# Estimates from a network trained on simulations for materials that may not exist (not simulated directly)

an ML model of a learned potential run on amorphous La52Si35Al13 oxide finished: ρ_mass = 4.73 g/cm³
ML-r2SCAN+rVV10 run on tetragonal Bi5 La4 Se1 (I4/m, tetragonal) finished: G = 21.9 GPa
ML-r2SCAN with HSE06's shift run on amorphous As₂₇Sb₈Se₆₅ (remark: a learned potential made the glass; this method failed a lab check) finished: predicted Tauc gap = 1.49 eV
ML-G0W0 with spin-orbit coupling run on tetragonal As4 Ra1 Se2 Sr7 (I4̄2d, tetragonal) finished: predicted band gap = 2.28 eV
ML-RPBE run on (101̄1) rhombohedral Ag4 Cu1 S2 surface (R3̄m, rhombohedral) finished: adsorption energy of atomic carbon at the GGA-RPBE level = 4.28 eV
ML-HSE06 run on cubic barium selenide (Fm3̄m, cubic), Cl_Se (remark: further charges may be stable) finished: transition level ε(+/0) measured from the VBM = 2.78 eV
ML-r²SCAN run on amorphous Ir₅₇Mo₂₇B₁₆ (remark: a learned potential made the glass; the modulus is about 15% above a fully relaxed glass's) finished: Young modulus = 199 GPa
ML-r²SCAN run on Tm2Ir2Pd (Immm) finished: G = 45.3 GPa
an ML model of the study of a defect (r2SCAN, against HSE06's band edges) run on monoclinic copper germanium sulfide (Cc, monoclinic), Beᵢ (remark: further charges may be stable) finished: ΔHf of the defect at EF = E_VBM + Eg/2 in its most favorable growth limit = 2.66 eV
ML-r2SCAN+rVV10 run on amorphous Al43Sn33In24 oxide (remark: a learned potential made the glass) finished: formation energy = -2.33 eV per atom
ML-r²SCAN run on orthorhombic N2 Sc2 Zr1 (Immm, orthorhombic), neutral V_Sc, Sc-rich finished: energy of formation = 3.57 eV
ML-r2SCAN+rVV10 with HSE06 band edges run on orthorhombic Sb₂Se₃ (101) deposited on tetragonal BaTe₃ (001) finished: VBM of Sb₂Se₃ relative to BaTe₃ = 0.22 eV
ML-r²SCAN run on Sc2NiAl (P4/mmm), (103) surface finished: workfunction = 3.58 eV
ML-r²SCAN run on monoclinic Al1 Mg1 Na3 O6 Sn1 (C2, monoclinic) finished: predicted band gap = 4.34 eV
ML-r²SCAN run on trigonal Mn1 N2 Na2 (P3̄m1, trigonal) finished: predicted band gap = 0.08 eV
ML-r2SCAN+rVV10 with HSE06 band edges run on trigonal Ag₂F (011̄1) on a rhombohedral KLuS₂ (0001) substrate (remark: this method failed a lab check) finished: Ec − EF at the interface = 2.98 eV
ML-r2SCAN+rVV10 run on R-3 ZnGeO3(0001) on P42/mnm ZnF2(101) (remark: this method failed a lab check) finished: work of interfacial separation = 0.72 J m⁻²
ML-HSE06 run on triclinic Bi1 Li4 Sb2 Sc1 Se8 (P1, triclinic) finished: predicted band gap = 1.59 eV
ML-r2SCAN, quasi-harmonic to first order run on BeMoO4 (P3121) finished: αV/3 at 300 K (r2SCAN) = 17.4 ppm/°C
ML-r2SCAN+rVV10 run on ZnSbN2 (Pnma) finished: bulk modulus B0 = 124 GPa
ML-r2SCAN+rVV10 run on (0001) trigonal Ge1 In1 S3 surface (P3̄1m, trigonal), from the bulk band edges finished: valence band maximum below the vacuum level = 6.38 eV
ML-r2SCAN+rVV10 run on bilayer BiSiTe (remark: this method failed a lab check) finished: interlayer separation energy = 0.306 J m⁻²
ML-r²SCAN run on MnNb2O6 (P21/c), (111) surface finished: valence band maximum below the vacuum level = 5.93 eV
ML-r2SCAN+D4 run on trigonal Sn₂CH₂ (P3̄m1, trigonal) finished: G = 20.0 GPa